ML estimates for known or invented materials (not simulated directly):

formula	symmetry	system	theory	remark	result
amorphous Pb18.3Si8.9Te8.2Nb3.5O61.2	-	-	ML-r2SCAN with HSE06's shift	a learned potential made the glass; this method failed a lab check	estimated Tauc gap 3.71 eV
amorphous La27.7Te10.2O62	-	-	ML-r2SCAN with HSE06's shift	a learned potential made the glass; this method failed a lab check	estimated Tauc gap 3.84 eV
Fe7Ir4NiScV3	P4/mmm	-	ML-r²SCAN	-	shear modulus μ 79 GPa
NdRhSi	P2_13	(100) slab	ML-r²SCAN	-	work function φ 3.48 eV